# Machine-learning estimates

ML-DFT (r2SCAN) predicts that monoclinic Zn4SiS6 [#9] has an estimated derivative of the band gap with respect to ln V of -3.94 eV. ML-r²SCAN+rVV10 gives rhombohedral Au3CrS3 [#148] an E of 65 GPa. ML-hybrid DFT (HSE06) predicts that a (100)-oriented monoclinic YO3 surface [#11] (from the bulk band edges) has a conduction band minimum below the vacuum level of 4.09 eV. ML-DFT (r2SCAN) gives tetragonal Sc2MoO6 [#136] (absolute temperature 300 K) an anharmonic phonon linewidth as a percentage of phonon frequency (weighted by heat capacity) of 3.53.